Task: estimate the ML-r²SCAN+U result for Sm2BaMnO6 (P21/c, No. 14) (remark: without LO-TO splitting).
Answer: top optical phonon 672 cm-1

Task: estimate the ML-r²SCAN+rVV10 result for Mg2Ti(CN2)N2 (C2/m, No. 12) (remark: without LO-TO splitting).
Answer: top optical phonon 2019 cm-1

Q: What does ML-r²SCAN+rVV10 give for InAs3F18 (P-3c1, No. 165) (remark: without LO-TO splitting)?
A: The top optical phonon is 804 cm-1.

Task: estimate the ML-DFT (r2SCAN) result for Ta4MnC3 (P63/mmc) (remark: without LO-TO splitting).
Answer: top optical phonon 689 cm-1

Q: What does ML-HSE06+D3 give for TlAuS2 (Cmcm) (remark: without LO-TO splitting)?
A: The top optical phonon is 382 cm-1.

Q: What does ML-DFT (r2SCAN) give for PaCoSn (Fddd, No. 70) (remark: without LO-TO splitting)?
A: The top optical phonon is 217 cm-1.

Task: estimate the ML-r²SCAN+U result for RbVOF3 (Pbam, No. 55) (remark: without LO-TO splitting).
Answer: top optical phonon 1026 cm-1

Q: What does ML-PBE0 give for Ba3MgLa8F32 (P1, No. 1) (remark: without LO-TO splitting)?
A: The top optical phonon is 470 cm-1.

Q: What does ML-PBEsol+U give for K3RbEu4O8 (P-1, No. 2) (remark: without LO-TO splitting)?
A: The top optical phonon is 490 cm-1.

Q: What does ML-DFT (r2SCAN) give for Na5NbO5 (C2/c) (remark: without LO-TO splitting)?
A: The top optical phonon is 758 cm-1.

Task: estimate the ML-r²SCAN+U result for NiGeTeO6 (P-31c, No. 163) (remark: without LO-TO splitting).
Answer: top optical phonon 738 cm-1

Task: estimate the ML-hybrid DFT (HSE06) result for BaNb2O6 (P-31m, No. 162) (remark: without LO-TO splitting).
Answer: top optical phonon 750 cm-1